| compound | theory | remark | conduction-band offset ΔEc (barrier for electrons) [eV] |
|---|---|---|---|
| film of a-Y₀.₆B₀.₄O₁.₃₇N₀.₁₅ on 4H-SiC | ML-r²SCAN with hybrid band edges | a learned potential made the glass; this method failed a lab check | 0.95 |
| film of a-N₀.₈Al₀.₂O₂.₃ on GaN | ML-r²SCAN with hybrid band edges | a learned potential made the glass; this method failed a lab check | 2.82 |
| film of a-Si₀.₉V₀.₁O₂.₀₅ on GaN | ML-r²SCAN with hybrid band edges | a learned potential made the glass; this method failed a lab check | 2.83 |
| film of a-Hf₀.₆In₀.₄Se₁.₈ on InAs | ML-r²SCAN with hybrid band edges | a learned potential made the glass; this method failed a lab check | 2.17 |
| amorphous Be2Y2O5 on InP | ML-r²SCAN with hybrid band edges | a learned potential made the glass; this method failed a lab check | 2.94 |
| film of a-Hf₀.₈Ti₀.₂O₁.₅ on GaN | ML-r²SCAN with hybrid band edges | a learned potential made the glass; this method failed a lab check | 1.32 |
| film of a-HfO₁.₇₁N₀.₁₉ on GaN | ML-r²SCAN with hybrid band edges | a learned potential made the glass; this method failed a lab check | 1.59 |
| film of a-Zr₀.₈Be₀.₂O₁.₈ on InSb | ML-r²SCAN with hybrid band edges | a learned potential made the glass; this method failed a lab check | 2.85 |